Approximate values: calculated results with some random noise added.

For the (Cl_Se–Cl_Se) defect complex in zinc(II) selenide (ZnSe) (remark: the host may rearrange around Cl_Se–Cl_Se(0)), the metastable ε(+/0) − E_v at the approximate HSE06 level of theory is about 1.69 eV.
Density functional theory with approximate r2SCAN (VASP, unrelaxed) puts the ΔΦ_Bn for sample 26 of silicon contacted by amorphous Ti0.50Si0.50 with the Si atom at site 2 of plane 2 (adjacent to 1 Ti and 4 Si) replaced by P at -0.22 eV.
When the (Y_Hf–Sc_Hf) defect complex in HZO (HfZrO4) (Pc, no. 7, chemically ordered alloy) is treated with approximate HSE06, the association energy for neutral pair from neutral constituents (positive = bound) is 0.56 eV.
This section concerns P on C's site next to P on Si's site in 4H-SiC (P63mc), whose association energy for E_F at the CBM (positive = bound) in approximate HSE06 is 1.6 eV.
With the approximate HSE06 functional, the association energy for neutral pair from neutral constituents (positive = bound) for In on Si's site next to interstitial F in diamond cubic Si (Fd-3m) works out to 2.5 eV.
The E(solute at interface) − E(solute in bulk GaAs) obtained with approximate r²SCAN for H in an interfacial interstitial site of the GaAs/Ge(001) heterostructure (sheet concentration of 0.78×10¹⁴ atoms/cm²) (remark: another sort of site lies lower) is -0.44 eV.
For the (Na_Mg–Al_Mg) defect complex in magnesia (MgO), the association energy for E_F at the VBM (positive = bound) at the approximate HSE06 level of theory is about 0.8 eV.
The approximate r²SCAN prediction for the energy of segregation from the germanium interior to the interface of the Ge/Si(110) heterojunction with C on an interfacial Ge or Si site (sheet concentration of 0.8×10¹⁴ atoms/cm²) is -0.31 eV.
Density functional theory with approximate r²SCAN puts the upper bound to the energy barrier for migration in three dimensions for interstitial B diffusion in bulk 2H-tungsten diselenide (P63/mmc, no. 194, -1 charge state) at 2.97 eV.
